La3Y3Mg3SnGeO16 (space group P31m)
functional: ML-r2SCAN+U
in-plane (ab) hole effective mass: 4.5 m_e

W2CaMgO8 (space group I-4m2)
functional: ML-r2SCAN shifted to the HSE06 gap
direct-transition absorption onset at α = 1 × 10⁴ cm⁻¹: 6.01 eV

Li-terminated LiAlO2(101) (γ-LiAlO2 structure) covered by Pd(001)
functional: ML-r2SCAN+rVV10
remark: this method failed a lab check
work of adhesion (capped at twice the metal surface energy): 0.88 J/m2

Cr2NiTe5Mo2S5 (space group C2/m)
functional: ML-r2SCAN+rVV10
C12: 23 GPa